# Values estimated by a neural network for possibly hypothetical materials

Within ML-DFT (r2SCAN), a tetragonal Ag2SrGeS4(110) slab (space group I-42m, no. 121) (from the bulk band edges) is found to have a valence band maximum below the vacuum level of 4.36 eV.

Within ML-hybrid DFT (HSE06), a trigonal Ra3MgTa2O9(0001) slab (space group P-3m1, no. 164) (from the bulk band edges) is found to have a valence band maximum below the vacuum level of 4.66 eV.

Within ML-DFT (r2SCAN), the (100) surface of Co2HfO4 (space group C2/m) (from the bulk band edges) is found to have a valence band maximum below the vacuum level of 5.04 eV.

Within ML-DFT (r2SCAN), a (010) slab of monoclinic Ba3CaTa2O9 (barium calcium tantalate) (space group C2/c, no. 15) (from the bulk band edges) is found to have a valence band maximum below the vacuum level of 4.48 eV.

a tetragonal Mg4TeSe2S(103) slab (space group I-42m, no. 121) (from the bulk band edges) was studied in ML-hybrid DFT (HSE06), where its valence band maximum below the vacuum level equals 6.54 eV.

The (001) surface of BaSeCl (space group Immm) (from the bulk band edges) was studied in ML-r2SCAN+rVV10, where its valence band maximum below the vacuum level equals 5.47 eV.

Within ML-hybrid DFT (HSE06), a trigonal K3CaMg2F9(11-20) slab (space group P-3m1, no. 164) (from the bulk band edges) is found to have a valence band maximum below the vacuum level of 9.83 eV.

an orthorhombic K7U7Si2Sb7O49(111) slab (space group Aem2, no. 39) (from the bulk band edges) was studied in ML-DFT (r2SCAN), where its valence band maximum below the vacuum level equals 6.36 eV.

Within ML-hybrid DFT (HSE06), a triclinic Ra2Sr(H2P2O7)2·2H2O(001) slab (space group P-1, no. 2) (from the bulk band edges) is found to have a valence band maximum below the vacuum level of 7.77 eV.

Within ML-DFT (r2SCAN), a tetragonal In2WO6(101) slab (space group P4_2/mnm, no. 136) (from the bulk band edges) is found to have a valence band maximum below the vacuum level of 7.12 eV.

Within ML-DFT (r2SCAN), a tetragonal Zn2OSe(001) slab (space group I-42d, no. 122) (from the bulk band edges) is found to have a valence band maximum below the vacuum level of 5.55 eV.

The (100) surface of KB5O7(OH)2·H2O (space group P21/c) (from the bulk band edges) was studied in ML-hybrid DFT (HSE06), where its valence band maximum below the vacuum level equals 8.36 eV.